Learned estimates of DFT results for possibly hypothetical materials:

According to ML-r²SCAN+U, ZrTiO3 (Pca2_1, no. 29) (300 K) has a median heat-carrier MFP of 49 nm.